Estimates from a network trained on simulations for materials that may not exist (not calculations).

orthorhombic LaScO₃ (111) with an orthorhombic SrHfO₃ (101) overlayer by ML-r²SCAN+rVV10 (remark: this method failed a lab check) => W_sep 2.54 J m⁻²
Rb2Pd2Au (R-3m), (0001) surface by ML-RPBE => RPBE-calculated hydrogen adsorption energy ΔE_H* -0.02 eV
YCoB₄ (No. 55) by ML-r²SCAN, quasi-harmonic to first order => mean linear thermal expansion coefficient at 300 K from r2SCAN 6.8 ppm/K
Ga₀.₃₇₅Al₀.₆₂₅Sb/GaSb₀.₁₈₇₅As₀.₈₁₂₅ heterojunction, coherently strained to (001)-oriented InP by ML-HSE06 + SOC (remark: this method failed a lab check) => electron barrier from the first layer into the second layer -0.64 eV
YBO2Se (Cmc21), Au on B's site by ML-r²SCAN with HSE06 band edges (remark: further charges may be stable) => (0/-) defect level above the top of the valence band 1.32 eV
Sr₅Ru₂O₁₀ (101̄0) surface (No. 194), from the bulk band edges by ML-HSE06 hybrid DFT => ionization potential 4.40 eV
Pb₀.₅Ba₀.₅ZrO₃/BaTiO₃ heterojunction, coherently strained to (001)-oriented PbHf₀.₇₅Sn₀.₂₅O₃ by an ML model of a dielectric-dependent hybrid + SOC (remark: this method failed a lab check) => hole barrier from the first layer into the second layer 0.19 eV
CuGa₂/AlGaN₂ (0001) Schottky junction by ML-r²SCAN with HSE06 band edges (remark: this method failed a lab check) => n-type barrier height 1.92 eV
cubic PbS (100) contacted by CaCu5-type ThIr₅ (0001) by ML-r²SCAN+rVV10 with HSE06 band edges (remark: this method failed a lab check) => n-type barrier height 0.05 eV
Mg₂Ge₂AsP₃ (1 0 0) surface (No. 5), from the bulk band edges by ML-r2SCAN meta-GGA => ionization potential 5.59 eV
PdCu/InAlP₂ (001) Schottky junction by ML-r²SCAN with HSE06 band edges (remark: this method failed a lab check) => n-type barrier height 1.15 eV
amorphous Dy0.8Al0.2O1.5 on Si by ML-r²SCAN with hybrid band edges (remark: a learned potential made the glass; this method failed a lab check; 4f levels left out) => electron barrier height 1.73 eV